Rough figures, taken from calculations and perturbed at random

We ran approximate HSE06 on F on O's site next to P on Si's site in quartz (SiO2) in P3221 and found that its reaction energy gain for F_O(-1) + P_Si(+1) → F_O–P_Si(0) is 2.93 eV.
When the Sc_Hf-H_i pair in monoclinic HfO2 in P21/c is calculated with approximate HSE06, the binding energy associated with Sc_Hf(-1) + H_i(+1) → Sc_Hf–H_i(0) is 0.43 eV.
When a complex of Ge substituting for Al and a N vacancy in 2H-AlN is calculated with approximate HSE06, the binding energy (attraction positive) for Ge_Al(+1) + v_N(+2) → Ge_Al–v_N(+3) is -0.7 eV.
When the nearest-neighbour configuration of Mg on the Hf sublattice and a single H interstitial in HfZrO4 in Pc (an ordered alloy) is calculated with approximate HSE06 (remark: the host may rearrange around Mg_Hf(0)), the neutral binding energy is 4.51 eV.
We ran approximate HSE06 on Al on the B sublattice directly beside the Mg-on-B substitution in h-BN (remark: Al_B–Mg_B(-1) is lower with its parts further apart) and found that its binding energy when E_F lies at mid-gap is 1.1 eV.
When a vacancy of Ga next to interstitial F in wurtzite GaN is calculated with approximate HSE06 (remark: v_Ga–F_i(-4) may not be converged; v_Ga–F_i can rearrange into a lower defect; F_i can rearrange into a lower defect), the binding energy (positive if they attract) (v_Ga(-3) + F_i(-1) → v_Ga–F_i(-4)) is 0 eV.
We ran approximate HSE06 on Sc on Zr's site next to a vacancy of O in monoclinic ZrO2 and found that its binding energy for all-neutral constituents is 3.85 eV.
We ran approximate HSE06 on the 1NN complex of the O monovacancy with the O monovacancy in rhombohedral LaAlO3 and found that its binding energy with the Fermi level at mid-gap is -0.39 eV.
When the Be_Si-F_i pair in 4H-SiC in P63mc is calculated with approximate HSE06 (remark: the host may rearrange around Be_Si–F_i(+1); Be_Si–F_i can rearrange into a lower defect), the binding energy (positive if they attract) (Fermi level at the valence band's top) is 2.75 eV.
When the nearest-neighbour configuration of In substituting for Si and S occupying one Si site in silicon is calculated with approximate HSE06, the energy lowering upon pairing, In_Si(-1) + S_Si(+2) → In_Si–S_Si(+1) is 2.23 eV.
We ran approximate HSE06 on a complex of substitutional P on the Ge site and Al substituting for Ge at nearest-neighbour separation in germanium and found that its binding energy of the neutral pair is 1.51 eV.
When N on O's site next to Y on Hf's site in HfSiO4 in I41/amd is calculated with approximate HSE06 (remark: the host may rearrange around N_O–Y_Hf(+1)), the binding energy of the pair in charge state +1 is 0.66 eV.
When a complex of gallium in place of one arsenic atom and the arsenic vacancy in zinc-blende GaAs is calculated with approximate HSE06 (remark: Ga_As–v_As can rearrange into a lower defect; v_As can rearrange into a lower defect), the binding energy (positive if they attract) (Ga_As(-1) + v_As(+1) → Ga_As–v_As(0)) is 1.17 eV.
We ran approximate HSE06 on substitutional Ge on the Y sublattice next to Ge on the Y site in bixbyite Y2O3 and found that its binding energy (positive if they attract) (Ge_Y(-1) + Ge_Y(-1) → Ge_Y–Ge_Y(-2)) is 0.02 eV.